Rough figures, taken from calculations and perturbed at random

Calculations on Sb(i) in the +5 charge state in Al2O3 in R-3c (corundum) with approximate r2SCAN (remark: In r2SCAN a form with the displaced host atom further from the guest, or the host further rearranged, lies up to 0.7 eV below the lowest compact form) yield an activation energy for migration (in all three dimensions) of 4.39 eV.
Calculations on Ti at a site normally held by In directly beside Hf at a site normally held by In in c-In2O3 with approximate HSE06 yield a complex binding energy with E_F at mid-gap of -0.29 eV.